* LiGeO2 (I41/amd): ML-r2SCAN+U Pugh's ratio B/G 1.59
* Tm6Hf4AlFeNi3 (Immm): ML-r2SCAN Pugh's ratio B/G 2.05
* monoclinic Ga12CrZn3 (C2/m, monoclinic): ML-r2SCAN Pugh's ratio B/G 2.73
* Ra3MgS4 (Cmmm): ML-r2SCAN+rVV10 Pugh's ratio B/G 2.11
* hexagonal In4Pd2Ca3 (P-6, hexagonal): ML-r2SCAN Pugh's ratio B/G 2.37
* monoclinic SnNaP (C2/m, monoclinic): ML-r2SCAN+rVV10 Pugh's ratio B/G 1.67
* orthorhombic SnBeAg2S4 (Pmn21, orthorhombic): ML-r2SCAN+rVV10 Pugh's ratio B/G 3.22
* orthorhombic Zn3Zr2Sm3 (Immm, orthorhombic): ML-r2SCAN Pugh's ratio B/G 1.98
* monoclinic Ru4V3Y4 (C2/m, monoclinic): ML-r2SCAN Pugh's ratio B/G 3.18
* trigonal Ir14Re2Fe (P-3m1, trigonal): ML-r2SCAN Pugh's ratio B/G 1.62
* SnC (Pbcm): ML-r2SCAN+rVV10 Pugh's ratio B/G 1.56
* monoclinic Ni5Ca2Ge4 (C2/m, monoclinic): ML-r2SCAN Pugh's ratio B/G 2.20
* orthorhombic ZnMn3 (Cmmm, orthorhombic): ML-r2SCAN Pugh's ratio B/G 1.65
* orthorhombic Cr12Y2Ge9C3 (Cmmm, orthorhombic): ML-r2SCAN Pugh's ratio B/G 1.245
* orthorhombic V2SrO4 (Cmc21, orthorhombic): ML-r2SCAN+U Pugh's ratio B/G 1.97
* CaZr3GaAs4Se2 (Pm): ML-r2SCAN Pugh's ratio B/G 1.62